ML-r²SCAN predicts that Al₂Sb [I4/mmm] has a formation enthalpy of 0.14 eV/atom.
ML-r2SCAN+rVV10 predicts that MgCoSb₆ [Pn3̄] has a formation enthalpy of -0.07 eV/atom.
ML-r²SCAN gives Zr15Mn2Al4Ge9 [R3m] a formation enthalpy of -0.71 eV/atom.
ML-r2SCAN+U+rVV10 predicts that Ca₆Mn₄Nb₆AsO₂₈ [P1̄] has a formation enthalpy of -2.87 eV/atom.
ML-optB86b-vdW gives Tl₂MgSe₄ [R3̄m] a formation enthalpy of -0.45 eV/atom.
ML-r2SCAN+rVV10 predicts that RbCu3Se2 [C2/m] has a formation enthalpy of -0.51 eV/atom.
ML-r2SCAN+rVV10 predicts that Ba3Cu6Hg3Bi4Sb6 [I4/mmm] has a formation enthalpy of -0.32 eV/atom.
ML-r²SCAN gives GaZr₄S₈ [Imm2] a formation enthalpy of -1.65 eV/atom.